Values estimated by a neural network for possibly hypothetical materials.

orthorhombic Fr₂Na₃VO₄ (francium sodium vanadium oxide) (Ibam) by ML-r2SCAN+U -> magnetic energy difference ΔE = E_other − E_FM (lowest-energy other order) -5 meV per magnetic atom
cubic LiInCo₄O₈ (lithium indium cobalt oxide) (F4̄3m), absolute temperature 300 K by ML-r2SCAN meta-GGA -> frequency ω at which the normalized cumulative κ_L reaches 90% 242 cm^-1
tetragonal intermetallic CaTi₂Cr₉ (P4/mmm) by ML-r2SCAN meta-GGA -> longitudinal sound velocity v_L 5.15 km s⁻¹
tetragonal YNiAgP₂ (yttrium nickel silver phosphide) (P4/nmm) by ML-r2SCAN meta-GGA -> volume-normalized absorption cross section of a small nanosphere in water (700–1350 nm) 6.77 μm²/μm³
triclinic Y₂OTe₄Cl₁₀ (P1̄) by ML-r2SCAN+rVV10 shifted to the HSE06 gap -> static index of refraction (electronic only) 2.32
orthorhombic intermetallic Ba₄Ni₃Pt (Pmm2) by ML-r2SCAN meta-GGA -> imaginary relative permittivity (2nk) at 633 nm 14.3
triclinic CuPd₂PtO₆ (copper palladium platinum oxide) (P1) by ML-r2SCAN meta-GGA -> interband ε_2 at 5 eV 5.29
Ti2TcOs (Fm-3m) by ML-r2SCAN meta-GGA -> density of states at the Fermi energy 0.631 per eV per atom
monoclinic MnCrGaCo₂F₁₄ (Cc) by ML-r2SCAN+U -> valence-band separation E_v1 − E_v2 within the VBM spin channel 0.015 eV
TmAgSe2 (Pnma) by ML-r2SCAN meta-GGA -> polaron binding energy E_pol (electron) 35 meV
orthorhombic Na₂ScO₂F (Pmmn) by ML-r2SCAN shifted to the HSE06 gap -> static index of refraction (electronic only) 1.67
monoclinic TbMn₇O₁₂ (terbium manganese oxide) (C2/m) by ML-r2SCAN+U -> D(E_F) 0.125 per eV per atom
rhombohedral lithium antimony hexafluoride (LiSbF₆) (R3̄m) by ML-r2SCAN shifted to the HSE06 gap -> direct absorption edge (α = 1 μm⁻¹) 7.97 eV
orthorhombic MoNiAs (molybdenum nickel arsenide) (Pnma) by ML-r2SCAN meta-GGA -> largest principal plasma frequency 2.99 eV
rhombohedral ScSiSe₃ (R3̄), F_Se defect, growth conditions giving the lowest defect formation energy by ML-r2SCAN+rVV10 with HSE06 band edges (remark: further charges may be stable) -> E_f(q = 0, E_F = E_VBM) 2.04 eV
Sr3CaAl3InH20 (Pna21) by ML-r2SCAN meta-GGA -> magnitude of the hydrostatic piezoelectric coefficient d_h 1.49 pC/N